Values estimated by a neural network for known or invented materials:

ML-r²SCAN+rVV10 gives ScCuTe2Se6 in P-31c a vibrational free energy (1000 K) of -476 meV/atom.